Neural-network predictions for possibly hypothetical materials.

NaTa0.25Nb0.75O3/BiAlO3 on K0.5Ag0.5Ta0.25Nb0.75O3(001)
functional: an ML model of a dielectric-dependent hybrid+SOC
remark: this method failed a lab check
conduction band offset of BiAlO3 with respect to NaTa0.25Nb0.75O3: -0.06 eV

junction between LaGa0.5Sc0.5O3 and K0.5Ag0.5NbO3 on a (001) BaTiO3 substrate
functional: an ML model of a dielectric-dependent hybrid+SOC
remark: this method failed a lab check
conduction band offset of K0.5Ag0.5NbO3 with respect to LaGa0.5Sc0.5O3: -3.47 eV